- Mg2SiHg2Te6 (I-42m): ML-DFT (r2SCAN) (remark: without LO-TO splitting) highest Γ-point phonon frequency 356 cm⁻¹
- Cu2Tm2O5 (Pbam): ML-DFT (r2SCAN) (remark: without LO-TO splitting) highest Γ-point phonon frequency 658 cm⁻¹
- WS4 (Im-3m): ML-DFT (r2SCAN) (remark: without LO-TO splitting) highest Γ-point phonon frequency 416 cm⁻¹
- Zn4BeO5 (Cmc21): ML-DFT (r2SCAN) (remark: without LO-TO splitting) highest Γ-point phonon frequency 709 cm⁻¹
- Zn3Hg2Te5 (I-4m2): ML-DFT (r2SCAN) (remark: without LO-TO splitting) highest Γ-point phonon frequency 183 cm⁻¹
- Ra4V2O9 (P63/m): ML-DFT (r2SCAN) (remark: without LO-TO splitting) highest Γ-point phonon frequency 843 cm⁻¹
- Ba4SrCa3W8O32 (P3m1): ML-DFT (r2SCAN) (remark: without LO-TO splitting) highest Γ-point phonon frequency 945 cm⁻¹
- CdIr3O7 (Cc): ML-hybrid DFT (HSE06) (remark: without LO-TO splitting) highest Γ-point phonon frequency 735 cm⁻¹